Machine-learning estimates, not calculations

According to surrogate HSE06 hybrid DFT, the strontium-molybdenum pair ($\mathrm{Sr_{Ga}}$–$\mathrm{Mo_{Ga}}$) in beta-Ga$_2$O$_3$ [C2/m, No. 12] (remark: shallow levels aren't counted) has a transition level below conduction band (0/-1) of 0.59 eV.
At the estimated HSE06 hybrid DFT level, the carbon-phosphorus pair ($\mathrm{C_{i}}$–$\mathrm{P_{Ge}}$) in Ge (remark: shallow levels aren't counted) shows a transition level below conduction band (+1/0) of 0.4 eV.
At the ML-predicted HSE06 hybrid DFT level, the zirconium-chlorine pair ($\mathrm{Zr_{Al}}$–$\mathrm{Cl_{N}}$) in Al1 N1 (remark: shallow levels aren't counted) shows a transition level below conduction band (+1/0) of 0.6 eV.
According to ML-estimated HSE06 hybrid DFT, the tantalum-selenium pair ($\mathrm{Ta_{Zn}}$–$\mathrm{Se_{O}}$) in Ga1 In1 O4 Zn1 [P2/m, No. 10] (alloy in an ordered configuration) (remark: shallow levels aren't counted) has a transition level below conduction band (+5/+3) of 2.75 eV.
According to ML-HSE06 hybrid DFT, the fluorine-carbon pair ($\mathrm{F_{i}}$–$\mathrm{C_{Zn}}$) in Se1 Zn1 (remark: shallow levels aren't counted) has a transition level below conduction band (+1/-1) of 0.7 eV.
At the estimated HSE06 hybrid DFT level, the beryllium-fluorine pair ($\mathrm{Be_{i}}$–$\mathrm{F_{O}}$) in O1 Zn1 (remark: shallow levels aren't counted) shows a transition level below conduction band (+3/+1) of 0.31 eV.
At the estimated HSE06 hybrid DFT level, the niobium-magnesium pair ($\mathrm{Nb_{Zr}}$–$\mathrm{Mg_{Zr}}$) in m-ZrO$_2$ (remark: shallow levels aren't counted) shows a transition level below conduction band (-2/-3) of 0.37 eV.
At the ML-HSE06 hybrid DFT level, the magnesium-lithium pair ($\mathrm{Mg_{Hf}}$–$\mathrm{Li_{Hf}}$) in ordered Hf$_{0.5}$Zr$_{0.5}$O$_2$ [Pc, No. 7] (alloy in an ordered configuration) (remark: shallow levels aren't counted) shows a transition level below conduction band (-1/-2) of 3.99 eV.
According to ML-estimated HSE06 hybrid DFT, the vacancy-calcium pair ($\mathrm{v_{Ge}}$–$\mathrm{Ca_{Ge}}$) in α-quartz GeO$_2$ (remark: shallow levels aren't counted) has a transition level below conduction band (-1/-2) of 2.33 eV.
At the ML-HSE06 hybrid DFT level, the sulfur-lithium pair ($\mathrm{S_{F}}$–$\mathrm{Li_{Ca}}$) in fluorite CaF$_2$ (remark: shallow levels aren't counted) shows a transition level below conduction band (+2/0) of 6.32 eV.
According to ML-HSE06 hybrid DFT, the carbon-molybdenum pair ($\mathrm{C_{i}}$–$\mathrm{Mo_{La}}$) in hexagonal La$_2$O$_3$ [P$\bar{3}$m1, No. 164] (remark: shallow levels aren't counted) has a transition level below conduction band (+1/-1) of 1.9 eV.
According to ML-predicted HSE06 hybrid DFT, Bi on Ge's site next to C on Si's site in zinc-blende SiGe [F-43m] (an ordered alloy) (remark: shallow levels aren't counted) has a transition level below conduction band (+1/0) of 0.25 eV.
According to ML-estimated HSE06 hybrid DFT, the chlorine-gallium pair ($\mathrm{Cl_{i}}$–$\mathrm{Ga_{In}}$) in In1 P1 (remark: shallow levels aren't counted) has a transition level below conduction band (+1/-1) of 0.45 eV.
At the surrogate HSE06 hybrid DFT level, the cobalt-vacancy pair ($\mathrm{Co_{i}}$–$\mathrm{v_{O}}$) in θ-Al$_2$O$_3$ [C2/m, No. 12] (remark: shallow levels aren't counted) shows a transition level below conduction band (+4/+3) of 5.13 eV.
According to ML-predicted HSE06 hybrid DFT, Al on Si's site next to Sn on Si's site in beta-Si3N4 [P63/m] (remark: shallow levels aren't counted) has a transition level below conduction band (0/-1) of 5.1 eV.
At the estimated HSE06 hybrid DFT level, Sc on B's site next to Ta on B's site in BN [F-43m] (remark: shallow levels aren't counted) shows a transition level below conduction band (+1/0) of 1.75 eV.
At the ML-predicted HSE06 hybrid DFT level, the hydrogen-silicon pair ($\mathrm{H_{i}}$–$\mathrm{Si_{O}}$) in monoclinic HfO$_2$ (remark: shallow levels aren't counted) shows a transition level below conduction band (+5/+3) of 3.49 eV.
At the surrogate HSE06 hybrid DFT level, Na on B's site next to interstitial K in cubic BAs [F-43m] (remark: shallow levels aren't counted) shows a transition level below conduction band (+1/0) of 1.54 eV.
At the ML-predicted HSE06 hybrid DFT level, the iodine-gallium pair ($\mathrm{I_{As}}$–$\mathrm{Ga_{Al}}$) in Al1 As1 (remark: shallow levels aren't counted) shows a transition level below conduction band (+2/0) of 0.31 eV.
According to ML-estimated HSE06 hybrid DFT, the silicon-chlorine pair ($\mathrm{Si_{C}}$–$\mathrm{Cl_{C}}$) in cubic diamond (C) (remark: shallow levels aren't counted) has a transition level below conduction band (0/-1) of 1.02 eV.
According to ML-predicted HSE06 hybrid DFT, the fluorine-magnesium pair ($\mathrm{F_{i}}$–$\mathrm{Mg_{Si}}$) in 4H-SiC (remark: shallow levels aren't counted) has a transition level below conduction band (-1/-3) of 0.86 eV.
According to ML-HSE06 hybrid DFT, the manganese-sulfur pair ($\mathrm{Mn_{i}}$–$\mathrm{S_{N}}$) in Ga1 N1 (remark: shallow levels aren't counted) has a transition level below conduction band (+3/+2) of 2.34 eV.
According to ML-HSE06 hybrid DFT, K on Si's site next to Mn on Si's site in HfSiO4 [I41/amd] (remark: shallow levels aren't counted) has a transition level below conduction band (+3/+2) of 6.89 eV.
At the ML-HSE06 hybrid DFT level, the hydrogen-manganese pair ($\mathrm{H_{i}}$–$\mathrm{Mn_{In}}$) in bixbyite In$_2$O$_3$ (remark: shallow levels aren't counted) shows a transition level below conduction band (+3/+2) of 2.43 eV.